Estimated by a model fitted to DFT

estimated r2SCAN+rVV10 predicts that hexagonal YB2(10-10) grown on rhombohedral YOF(01-12) (remark: this method failed a lab check: work of separation) has a work of separation of 2.23 J/m². estimated r2SCAN+rVV10 gives P63/mmc Re(0001) on P4/nmm InBi(102) a work of separation of 2.28 J/m². estimated r2SCAN+rVV10 predicts that P6/mmm ThNi2(10-11) on P-421c Pd4S(100) has a work of separation of 3.74 J/m². estimated r2SCAN+rVV10 predicts that tetragonal Cu2ZnSnS4(001) grown on orthorhombic TlAgTe(100) has a work of separation of 0.95 J/m². estimated r2SCAN+rVV10 gives hexagonal Mg(0001) grown on orthorhombic Cu3Al(100) a work of separation of 2.08 J/m². estimated r2SCAN+rVV10 gives hexagonal Pt2Ge(10-10) grown on hexagonal Ti3Se4(10-10) a work of separation of 1.93 J/m². estimated r2SCAN+rVV10 gives Be(0001) on GeO2(100) (rutile structure) (remark: this method failed a lab check: a work of adhesion's change between two substrates) a work of separation of 1.01 J/m². estimated r2SCAN+rVV10 predicts that cubic YRh2(110) grown on tetragonal CaMoO4(001) (remark: this method failed a lab check: work of separation) has a work of separation of 1.51 J/m². estimated r2SCAN+rVV10 predicts that tetragonal TaRu(110) grown on orthorhombic BiF3(010) (remark: this method failed a lab check: work of separation) has a work of separation of 2.12 J/m². estimated r2SCAN+rVV10 predicts that hexagonal Zr5Si3(10-10) grown on cubic Co2MnGe(110) has a work of separation of 3.93 J/m². estimated r2SCAN+rVV10 predicts that cubic HoTl(100) grown on hexagonal Nb2AlC(0001) has a work of separation of 3.51 J/m². estimated r2SCAN+rVV10 predicts that cubic PbS(100) grown on trigonal CaO2H2(0001) has a work of separation of 0.33 J/m².